Estimates, from a fitted model

A: GePd2Rh has an ML-estimated Poisson's ratio of 0.41.